* monolayer SnO on Mg(10-10): ML-r2SCAN+rVV10 unrelaxed work of adhesion 0.37 J m-2
* Ag(100)/monolayer α-In<sub>2</sub>Se<sub>3</sub> (tetrahedral In down) junction: ML-r2SCAN+rVV10 unrelaxed work of adhesion 0.56 J m-2